Estimates from a network trained on simulations for materials that may not exist (not simulated directly)

* film of cubic BeTe (110) on cubic BaS (100): ML-r2SCAN+rVV10 with HSE06 band edges VBM of BeTe relative to BaS 0.7 eV
* Si (110)–IrGa interface, with N segregation: ML-r2SCAN with HSE06 band edges (remark: this method failed a lab check) barrier height Φ_Bn 0.7 eV